These calculated values have been blurred a little, so none is exact

formula, system, functional, remark, result
wurtzite GaN, B at a Ga site paired with a N_i interstitial, approximate HSE06, -, +3/+2 level relative to the VBM 0.08 eV
silicon, P on Si's site next to interstitial Si, approximate HSE06, P_Si–Si_i(+1) has rearranged away from the named sites, "complex binding energy, P_Si(+1) + Si_i(0) → P_Si–Si_i(+1) 0.63 eV"
monoclinic ZrO2, F_O-H_i complex, approximate HSE06, -, reaction energy gain for F_O(+1) + H_i(-1) → F_O–H_i(0) 0.25 eV
4H-SiC, nearest-neighbour pair of N on the C sublattice and P at a site normally held by Si, approximate HSE06, -, binding energy (positive if they attract) (N_C(+1) + P_Si(+1) → N_C–P_Si(+2)) -1.15 eV